Surrogate-model predictions

formula, theory, remark, work of separation [J/m²]
Sn(110) deposited on CaIn2P2(0001), estimated r²SCAN+rVV10, this method failed a lab check: work of separation, 1.53
Tl(0001) deposited on Ni3Si(111), estimated r²SCAN+rVV10, -, 1.95
Pm-3m LaMg(100) on P42/mnm TaO2(110), estimated r²SCAN+rVV10, -, 2.34
Tm(0001) deposited on NdGa2(10-11), estimated r²SCAN+rVV10, -, 2.58
Al(110) deposited on TiRe(110), estimated r²SCAN+rVV10, -, 4.32
ScPt(111) deposited on Sr3V2O8(0001), estimated r²SCAN+rVV10, this method failed a lab check: work of separation, 1.35
NbSb2(001) deposited on rhombohedral Ga2O3(01-12), estimated r²SCAN+rVV10, this method failed a lab check: work of separation, 2.47
P6/mmm TiB2(10-11) on P212121 Ag2SiO3(001), estimated r²SCAN+rVV10, this method failed a lab check: work of separation, 2.68
P6/mmm TaB2(10-11) on Pnma YF3(010), estimated r²SCAN+rVV10, this method failed a lab check: work of separation, 0.61
BaSnO3(100) deposited on GaSb(100), estimated r²SCAN+rVV10, -, 1.71
ZrB12(111) deposited on AgI(111)A, estimated r²SCAN+rVV10, this method failed a lab check: work of separation, 0.95
P63/mmc Nb4AlC3(0001) on P21/c MoO2(010), estimated r²SCAN+rVV10, -, 3.56
ZnSe(110) deposited on ZnIn2Se4(100), estimated r²SCAN+rVV10, -, 0.31
V(110)/OsO2(101) stack, estimated r²SCAN+rVV10, "this method has passed no lab check, and failed one on pairs that react", 5.8
Ni2Si(101) deposited on Cu(111), estimated r²SCAN+rVV10, -, 3.49
Hf(10-11) deposited on BiCuS2(001), estimated r²SCAN+rVV10, this method failed a lab check: work of separation, 3.29
Cu(110) deposited on SnNb2O6(100), estimated r²SCAN+rVV10, this method failed a lab check: work of separation, 0.94
FeF2(101) deposited on BaSb2O6(11-20), estimated r²SCAN+rVV10, -, 0.99
HfSi(001) deposited on In(001), estimated r²SCAN+rVV10, -, 1.76
InF3(01-12) deposited on CaPdF6(01-12), estimated r²SCAN+rVV10, -, 1.22
CaAg(001) deposited on Al(111), estimated r²SCAN+rVV10, -, 1.66
Nb3Au(111) deposited on CaF2(111), estimated r²SCAN+rVV10, this method failed a lab check: work of separation, 1.02
NiAs(10-10) deposited on NbRuSb(110), estimated r²SCAN+rVV10, this method failed a lab check: work of separation, 2.15
TaC(100) deposited on ThN(100), estimated r²SCAN+rVV10, -, 2.08